# Neural-network predictions (not calculations)

1. IrMnCsH6 (P3m1): ML-DFT-r2SCAN bulk modulus B 23.4 GPa